Learned estimates of DFT results for known or invented materials (not first-principles results):

When Ag2Bi3PdAu2 [P4/mmm] is calculated with ML-r2SCAN, the phonon-limited resistivity at 300 K is 23.4 μΩ cm.